Machine-learned estimates follow: all values approximate what the named method would give, and none is a calculation or measurement. Some random noise has been added.

Property: interfacial segregation energy; system: an extra Ni atom between lattice sites at the interface of YGa on Ge(001) (remark: an idealized interface); ML-estimated r2SCAN value: -2.24 eV.
As for the Fe interstitial located at the Si(110)/TaC boundary (remark: an idealized interface), the interface segregation energy (lowest-energy interface site minus semiconductor bulk site) with ML-estimated r2SCAN comes out at about -2.6 eV.
As for the Mn interstitial at the Si(110) face beneath a layer of VN (remark: an idealized interface), the dopant segregation energy with ML-estimated r2SCAN comes out at -1.6 eV.
The interfacial segregation energy (energy at the preferred interface site, taking the semiconductor interior as zero) for the B interstitial at the interface of PdCu3 (relaxed from COD 5910109) on Si(111) (remark: an idealized interface), according to ML-estimated r2SCAN, is -2.7 eV.
As for the LaNi3 (relaxed from COD 1539220)/Si(111) interface with interstitial Pd (remark: an idealized interface), the segregation energy (minimum dopant energy over interface sites minus its energy within the semiconductor) with ML-estimated r2SCAN comes out at -1.86 eV.
If ML-estimated r2SCAN is used for the Zn_Si substitutional defect in the interfacial region of HfGe2/Si(110) (remark: an idealized interface), the resulting segregation energy is -1.7 eV.
Question: For Hf at an interstitial site at the buried interface of LaIr2 (relaxed from COD 2310884)-covered Si(110) (remark: an idealized interface), what is the interfacial segregation energy (energy at the preferred interface site, taking the semiconductor interior as zero) in ML-estimated r2SCAN? Answer: -2.33 eV.
This section concerns an interstitial Fe atom at the CaGe/Ge(001) interface (remark: an idealized interface), whose energy of segregation (dopant at the optimal interface site minus dopant in the semiconductor) in ML-estimated r2SCAN is about -1.3 eV.
[ML-estimated r2SCAN] The interface segregation energy for S substituting for Si at the junction of ErAu and Si(111) (remark: an idealized interface) is -2.70 eV.
Next is P on a host lattice site at the HfOs/Si(110) interface (remark: an idealized interface), where ML-estimated r2SCAN puts the interface segregation energy (lowest-energy interface site minus semiconductor bulk site) at -1.1 eV.
Estimated energy of segregation (dopant at the optimal interface site minus dopant in the semiconductor) for an interface between PdGe (MnP type) and Ge(111) containing Ru at an interstitial site (remark: an idealized interface) (ML-estimated r2SCAN): -2.5 eV.
System: the Al_i defect at the boundary between Si(110) and a film of HfGa3 (remark: an idealized interface); functional: ML-estimated r2SCAN; segregation energy (dopant energy at the best interface site minus that inside the semiconductor): about -1.7 eV.
ML-estimated r2SCAN predicts the segregation energy (minimum dopant energy over interface sites minus its energy within the semiconductor) for an extra Ta atom between lattice sites at the interface that Si(001) forms with HfRu (remark: an idealized interface) to be -2.1 eV.
Next is the Cr_i defect at the boundary between Si(111) and a film of Mo (remark: an idealized interface), where ML-estimated r2SCAN puts the interface segregation energy (referenced to the dopant inside the semiconductor, negative if the best interface site attracts it) at about -2.52 eV.
